{"formula": "CaZn₂Sb₂", "sg": "P2₁/m", "xc": "ML-r2SCAN", "volume-normalised absorption cross-section of a small spherical particle in water over 400–700 nm [μm²/μm³]": 6.22}
{"formula": "NbIr₅C₅", "sg": "P4/ncc", "xc": "ML-r2SCAN", "energy of the lowest-lying plasmon [eV]": 18.7}
{"formula": "LuMnInSe₃", "sg": "Cmcm", "xc": "ML-r2SCAN+rVV10", "largest sphere-integrated spin magnetic moment [μB]": 4.12}
{"formula": "TiPt₄Zn₃", "sg": "Pmma", "xc": "ML-r2SCAN", "ρλ product along the least favorable axis [×10⁻¹⁶ Ω m²]": 31.8}
{"formula": "CaPdTe2", "sg": "P4/nmm", "xc": "ML-r2SCAN+rVV10", "r.m.s. Fermi speed [×10⁵ m/s]": 6.39}
{"formula": "Er2Pd2Al", "sg": "Immm", "xc": "ML-r2SCAN", "energy of the lowest-lying plasmon [eV]": 12.9}
{"formula": "CaTi₂Zn₄", "sg": "Immm", "xc": "ML-r2SCAN", "longitudinal acoustic velocity [km/s]": 5.03}
{"formula": "Tc(0001) (P6₃/mmc)/CaZn₂As₂(0001) (P3̄m1)", "xc": "ML-r2SCAN+rVV10 with HSE06 band edges", "remark": "this method failed a lab check", "EF − Ev at the interface [eV]": 0.63}
{"formula": "Ni₂Ag₉Sn₂₅Ir₃", "sg": "Cmcm", "xc": "ML-r2SCAN", "lowest Drude plasma frequency [eV]": 2.74}
{"formula": "Co₄Ge(1 0 1) slab", "sg": "I4/m", "xc": "ML-r2SCAN", "scalar surface stress ½ Tr f (positive if tensile) [N/m]": 1.95}
{"formula": "HfIn₃Ga₃Co₂Ni₄", "sg": "I4/mmm", "xc": "ML-r2SCAN", "CIELAB lightness L*": 75.6}
{"formula": "RuAl(110) (Pm3̄m)/Na₂S(111) (Fm3̄m)", "xc": "ML-r2SCAN+rVV10 with HSE06 band edges", "remark": "this method failed a lab check", "EF − Ev at the interface [eV]": 2.53}